Machine-learning estimates, not calculations

ML-predicted r2SCAN+rVV10 gives a Ta(110)/YGe₃(010) junction an ideal work of separation (W_sep) of 4.86 J m⁻².

ML-predicted r2SCAN+rVV10 gives a ThTe(100)/Ra(110) junction an ideal work of separation (W_sep) of 1.22 J m⁻².

ML-predicted r2SCAN+rVV10 predicts that a Ni(111)/Pt₂Ge₃(100) junction has an ideal work of separation (W_sep) of 3.29 J m⁻².

ML-predicted r2SCAN+rVV10 predicts that a K₃Bi(0001)/ZnTiO₃(0001) junction has an ideal work of separation (W_sep) of 0.93 J m⁻².

ML-predicted r2SCAN+rVV10 gives a CuAl(11-2)/Mo₃B₂(201) junction an ideal work of separation (W_sep) of 4.09 J m⁻².

ML-predicted r2SCAN+rVV10 predicts that a ThNi₂(10-10)/TiN(100) junction has an ideal work of separation (W_sep) of 2.56 J m⁻².

ML-predicted r2SCAN+rVV10 gives Cd(0001) deposited on PbF₂(111) (remark: this method failed a lab check: a work of adhesion's change between two substrates) a separation work of 0.41 J m⁻².

ML-predicted r2SCAN+rVV10 gives RuAl(110) deposited on Ti-terminated Ti₂AlN(0001) (remark: this method has passed no lab check, and failed one on pairs that react) a separation work of 5.39 J m⁻².

ML-predicted r2SCAN+rVV10 predicts that I-4 Ti3Ge(101) on Fm-3m Au(111) has an ideal work of separation (W_sep) of 3.44 J m⁻².

ML-predicted r2SCAN+rVV10 gives P-3m1 Ti2O(0001) on Cmcm TlI(001) (remark: this method failed a lab check: work of separation) an ideal work of separation (W_sep) of 1.47 J m⁻².

ML-predicted r2SCAN+rVV10 predicts that a PtSn₂(110)/Ti₆O(10-10) junction has an ideal work of separation (W_sep) of 3.1 J m⁻².

ML-predicted r2SCAN+rVV10 predicts that a NaNO₃(10-11)/tetragonal HfO₂(100) junction has an ideal work of separation (W_sep) of 0.78 J m⁻².